Approximate values from a learned model for possibly hypothetical materials (not first-principles results):

With ML-r2SCAN, we obtain for amorphous Mo31Hf30Si26Al13 oxynitride with 32% N (remark: a learned potential made the glass) a zero-frequency dielectric constant of 15.0.

With ML-r2SCAN, we obtain for indium-arsenic-selenium glass (13 at.% In, 25 at.% As and 62 at.% Se) (remark: a learned potential made the glass) a zero-frequency dielectric constant of 14.7.

With ML-r2SCAN, we obtain for amorphous Mg78Si9Se7Ge6 oxide (remark: a learned potential made the glass) a zero-frequency dielectric constant of 9.7.

With ML-r2SCAN, we obtain for La₃₃Hf₅.₈O₆₁.₂ glass (remark: a learned potential made the glass) a zero-frequency dielectric constant of 26.0.

With ML-r2SCAN, we obtain for Ta₁₅.₈La₁₅.₁Pb₃.₄O₆₅.₆ glass (remark: a learned potential made the glass) a zero-frequency dielectric constant of 21.7.

Calculations on amorphous Ge16S3Se45Te36 with ML-r2SCAN (remark: a learned potential made the glass) yield a zero-frequency dielectric constant of 15.3.

Calculations on Al₂₂La₁₈.₇O₅₅.₇N₃.₆ glass with ML-r2SCAN (remark: a learned potential made the glass) yield a zero-frequency dielectric constant of 16.8.

With ML-r2SCAN, we obtain for Y₃₈.₉Sc₂.₅O₅₁.₆N₇ glass (remark: a learned potential made the glass) a zero-frequency dielectric constant of 19.3.

Calculations on Al₂₈.₂Zr₆.₆Ca₆.₂Si₃.₁O₃₂.₅N₂₃.₅ glass with ML-r2SCAN (remark: a learned potential made the glass) yield a zero-frequency dielectric constant of 12.3.

Calculations on Si₂₆.₂P₄Y₃O₆₆.₈ glass with ML-r2SCAN (remark: a learned potential made the glass) yield a zero-frequency dielectric constant of 4.68.

Calculations on tantalum-gallium-tellurium glass (26 at.% Ta, 13 at.% Ga and 61 at.% Te) with ML-r2SCAN (remark: a learned potential made the glass) yield a zero-frequency dielectric constant of 19.6.

With ML-r2SCAN, we obtain for amorphous Zr75Al19P6 oxide (remark: a learned potential made the glass) a zero-frequency dielectric constant of 19.3.

With ML-r2SCAN, we obtain for Hf₂₅.₇Si₅.₆Zr₃.₉O₅₃.₈N₁₁ glass (remark: a learned potential made the glass) a zero-frequency dielectric constant of 18.5.

Calculations on amorphous In71Mg16Ga8Sn5 oxide with ML-r2SCAN (remark: a learned potential made the glass) yield a zero-frequency dielectric constant of 15.0.

With ML-r2SCAN, we obtain for amorphous Si85Ca15 oxynitride with 55% N (remark: a learned potential made the glass) a zero-frequency dielectric constant of 8.1.

With ML-r2SCAN, we obtain for Zn₂₄Si₈.₇Hf₈.₇O₅₈.₇ glass (remark: a learned potential made the glass) a zero-frequency dielectric constant of 12.1.

With ML-r2SCAN, we obtain for amorphous Si21Al23Ta11Te45 (remark: a learned potential made the glass) a zero-frequency dielectric constant of 14.3.

With ML-r2SCAN, we obtain for gallium-boron-hydrogen glass (2 at.% Ga, 62 at.% B and 36 at.% H, ρ = 1.976 g/cm³) (remark: a learned potential made the glass) a zero-frequency dielectric constant of 9.8.

Calculations on Si₁₆.₂Ti₇.₆P₅.₆B₃.₆O₆₇ glass with ML-r2SCAN (remark: a learned potential made the glass) yield a zero-frequency dielectric constant of 5.79.

Calculations on Al₃₃.₆Na₄.₁Si₃.₃O₅₉ glass with ML-r2SCAN (remark: a learned potential made the glass) yield a zero-frequency dielectric constant of 7.9.

Calculations on zirconium-tellurium-selenium glass (27 at.% Zr, 13 at.% Te and 60 at.% Se) with ML-r2SCAN (remark: a learned potential made the glass) yield a zero-frequency dielectric constant of 20.5.

Calculations on amorphous Ti51Ta25Bi24 oxide with ML-r2SCAN (remark: a learned potential made the glass) yield a zero-frequency dielectric constant of 28.1.

With ML-r2SCAN, we obtain for amorphous Si74Ni26 oxynitride with 50% N (remark: a learned potential made the glass) a zero-frequency dielectric constant of 7.6.

With ML-r2SCAN, we obtain for cobalt-boron-carbon-nitrogen glass (47 at.% Co, 14 at.% B, 19 at.% C and 20 at.% N, ρ = 2.217 g/cm³) (remark: a learned potential made the glass) a zero-frequency dielectric constant of 14.6.

With ML-r2SCAN, we obtain for tungsten-zirconium-tellurium glass (32 at.% W, 7 at.% Zr and 61 at.% Te) (remark: a learned potential made the glass) a zero-frequency dielectric constant of 18.9.

With ML-r2SCAN, we obtain for W–Al–O–N glass (20.9 at.% W, 13.3 at.% Al, 32.2 at.% O and 33.6 at.% N) (remark: a learned potential made the glass) a zero-frequency dielectric constant of 14.8.

Calculations on Hf₂₆.₁Sr₇.₆Sc₂.₅O₆₃.₇ glass with ML-r2SCAN (remark: a learned potential made the glass) yield a zero-frequency dielectric constant of 17.2.

With ML-r2SCAN, we obtain for amorphous Ge28Sb17S45Se10 (remark: a learned potential made the glass) a zero-frequency dielectric constant of 15.4.

With ML-r2SCAN, we obtain for amorphous Al66Hf21Si13 oxynitride with 32% N (remark: a learned potential made the glass) a zero-frequency dielectric constant of 11.4.

Calculations on amorphous Ge36P52Se12 with ML-r2SCAN (remark: a learned potential made the glass) yield a zero-frequency dielectric constant of 17.3.

Calculations on arsenic-selenium-sulfur glass (17 at.% As, 7 at.% Se and 76 at.% S) with ML-r2SCAN (remark: a learned potential made the glass) yield a zero-frequency dielectric constant of 6.12.

Calculations on Ta₂₀.₈Ga₇.₂Mg₄.₆O₆₇.₄ glass with ML-r2SCAN (remark: a learned potential made the glass) yield a zero-frequency dielectric constant of 15.4.